ML-r2SCAN gives tetragonal CrPt(001) (P4/mmm, No. 123) a WF of 4.51 eV.
ML-RPBE predicts that tetragonal La$_{6}$ZnIn$_{5}$(211) (P4mm, No. 99) has a RPBE-calculated nitrogen adsorption energy ΔE_N* of -1.51 eV.
ML-r2SCAN+rVV10 predicts that monoclinic HgZn$_{4}$Te$_{5}$ (P2$_{1}$, No. 4) (remark: without LO-TO splitting) has a highest optical phonon frequency at Γ of 195 cm⁻¹.
ML-HSE06 gives a Be-for-Ga substitution in orthorhombic InGaAlSb$_{3}$ (Imm2, No. 44) (remark: further charges may be stable) an ε(+/0) − E$_{v}$ of 0.01 eV.
ML-r2SCAN gives the a-SiO$_{2}$/a-HfO$_{2}$ heterostructure with a ternary oxide interlayer of 75 cation% Pa and 25 cation% Ce (remark: a learned potential made the glass; this method failed a lab check; the HfO2 is largely crystalline) a ΔV$_{th}$ of -0.371 V.
ML-r2SCAN+U and HSE06 gives Rb2TlVCl6 (R-3m) an ε$_{inf}$ of 3.08.
ML-HSE06 gives NaCaNdF6 (P3) (remark: 4f levels left out) a predicted energy gap of 9.76 eV.
ML-r2SCAN with HSE06 band edges gives a P-for-Fe substitution in monoclinic FeBAs$_{2}$O$_{6}$ (C2/c, No. 15) (growth conditions giving the lowest defect formation energy) (remark: further charges may be stable) an E$_{form}$ (E$_{F}$ at midgap) of 2.32 eV.
ML-r2SCAN+rVV10 gives P6/mmm YSi2(10-10) on Fm-3m HfN(100), fit 2 (remark: this method failed a lab check) a work per unit area to separate the interface into two free surfaces of 1.95 J/m^2.
ML-r2SCAN+rVV10 gives monoclinic Sr$_{2}$B$_{6}$O$_{11}$ (P2/c, No. 13) a conduction-band effective mass of 0.63 mₑ.
ML-r2SCAN predicts that tetragonal VN$_{2}$ (I4$_{1}$/amd, No. 141) has a plasma energy ħω_p (r2SCAN) of 3.83 eV.
an ML model of a dielectric-dependent hybrid + spin-orbit coupling gives β-Al1.25In0.5Ga0.25O3/β-Al0.75In0.25GaO3 on β-Al0.5In0.5GaO3(−201) (remark: this method failed a lab check) an electron barrier from β-Al$_{1.25}$In$_{0.5}$Ga$_{0.25}$O$_{3}$ into β-Al$_{0.75}$In$_{0.25}$GaO$_{3}$ of -0.20 eV.